Q: What does ML-DFT (r2SCAN) give for Mg2Zr2ScAl7Ga2 [P21/m]?
A: The enthalpy of formation is -0.38 eV per atom.